{"compound": "cubic zinc tin arsenide", "space_group": "P-43m, cubic", "system": "substitutional Sb on the Sn site (SbSn), Δμ at the growth limit of lowest defect ΔHf", "method": "ML-r2SCAN with HSE06 band edges", "remark": "further charges may be stable", "formation energy for EF in the middle of the band gap [eV]": 0.45}
{"compound": "tetragonal Ge1 In2 P4 Zn1", "space_group": "I-42m, tetragonal", "system": "substitutional Mn on the In site (MnIn)", "method": "an ML model of the study of a defect (r2SCAN, against HSE06's band edges)", "remark": "further charges may be stable", "ΔEf of the defect at midgap under optimal growth conditions for its formation [eV]": 0.50}